Machine-learning estimates for materials that may not exist:

Q: What does ML-r2SCAN give for cesium zinc trifluoride [No. 194] (at 300 K)?
A: The median v_g of heat-carrying phonons is 1.98 km s⁻¹.

Q: What does ML-r2SCAN+rVV10 give for Ba3SeS2 [No. 164]?
A: The density ρ is 4.59 g/cm^3.

Q: What does ML-r2SCAN+rVV10 give for Ge4H10Ga2FeN2 [No. 15]?
A: The mean acoustic wave velocity is 2.09 km s⁻¹.

Task: estimate the ML-r2SCAN shifted to the HSE06 gap result for Ca3BN3 [No. 176].
Answer: ideal solar conversion efficiency of a 0.5 micron thick PV cell without phonon-assisted absorption 9.7 %